Estimated by a model fitted to DFT

We ran ML-estimated r2SCAN+rVV10 on a La (001)/BaO (001) stack (remark: this method failed a lab check: a work of adhesion's change between two substrates) and found that its work of separation (WoS) is 0.99 J m-2. When NaInS2 (10-14) grown on LaScO3 (100) is calculated with ML-estimated r2SCAN+rVV10, the work of interfacial separation is 0.88 J m-2. When Y5Si3 (10-10) grown on TaP (001) is calculated with ML-estimated r2SCAN+rVV10, the work of interfacial separation is 3.49 J m-2. When Cu3Ge (001) grown on cubic SrZrO3 (100) is calculated with ML-estimated r2SCAN+rVV10 (remark: this method failed a lab check: work of separation), the work of interfacial separation is 1.33 J m-2. When Ba2BiSbO6 (11-20) grown on InP (100) is calculated with ML-estimated r2SCAN+rVV10, the work of interfacial separation is 0.72 J m-2. We ran ML-estimated r2SCAN+rVV10 on PtCoO2 (01-12) grown on CaSe (100) (remark: this method failed a lab check: work of separation) and found that its work of interfacial separation is 0.9 J m-2. When LaTe (100) grown on YNiSb (100) is calculated with ML-estimated r2SCAN+rVV10 (remark: this method failed a lab check: work of separation), the work of interfacial separation is 1.85 J m-2. When ThGe (100) grown on Ta3B2 (111) is calculated with ML-estimated r2SCAN+rVV10, the work of interfacial separation is 3.17 J m-2. We ran ML-estimated r2SCAN+rVV10 on Fm-3m AgBr(110) on R-3m RbTbS2(10-14) and found that its work of interfacial separation is 0.78 J m-2. When BaO (100) grown on cubic PbTiO3 (100) is calculated with ML-estimated r2SCAN+rVV10, the work of interfacial separation is 2.93 J m-2. When TiSi (110) grown on GaF3 (10-14) is calculated with ML-estimated r2SCAN+rVV10 (remark: this method failed a lab check: work of separation), the work of interfacial separation is 1.64 J m-2. We ran ML-estimated r2SCAN+rVV10 on TiO2 (100) [P42/mnm] grown on CuAlTe2 (001) and found that its work of interfacial separation is 0.21 J m-2. We ran ML-estimated r2SCAN+rVV10 on Ba5Ta4O15 (0001) grown on TmN (100) and found that its work of interfacial separation is 0.58 J m-2. We ran ML-estimated r2SCAN+rVV10 on YZn (110) grown on Mo3B2 (201) and found that its work of interfacial separation is 3.6 J m-2. When Ni5Ge3 (110) grown on YN (100) is calculated with ML-estimated r2SCAN+rVV10 (remark: this method failed a lab check: work of separation), the work of interfacial separation is 1.89 J m-2. When Si (111) grown on CaO2 (001) is calculated with ML-estimated r2SCAN+rVV10, the work of interfacial separation is 4.7 J m-2. When LaSeF (10-10) grown on CaCN2 (01-12) is calculated with ML-estimated r2SCAN+rVV10, the work of interfacial separation is 0.53 J m-2. When R-3m PtCoO2(0001) on R-3 Y6WO12(10-11) is calculated with ML-estimated r2SCAN+rVV10 (remark: this method failed a lab check: work of separation), the work of interfacial separation is 2.41 J m-2. We ran ML-estimated r2SCAN+rVV10 on an Y (0001)/VB (111) stack (remark: this method has passed no lab check, and failed one on pairs that react) and found that its work of separation (WoS) is 3.52 J m-2. We ran ML-estimated r2SCAN+rVV10 on La2O2Te (103) grown on SnSe (100) [Pnma] and found that its work of interfacial separation is 0.6 J m-2. We ran ML-estimated r2SCAN+rVV10 on a Cu3Au (111)/B-terminated MoB2 (0001) stack (remark: this method has passed no lab check, and failed one on pairs that react) and found that its work of separation (WoS) is 2.92 J m-2. We ran ML-estimated r2SCAN+rVV10 on Nb3B2 (100) grown on ZrAl3 (101) and found that its work of interfacial separation is 3.87 J m-2. When P21/m TaSe3(001) on Fm-3m KI(110) is calculated with ML-estimated r2SCAN+rVV10 (remark: this method failed a lab check: work of separation), the work of interfacial separation is 0.27 J m-2. When ThP (100) grown on Fe (100) is calculated with ML-estimated r2SCAN+rVV10, the work of interfacial separation is 3.64 J m-2.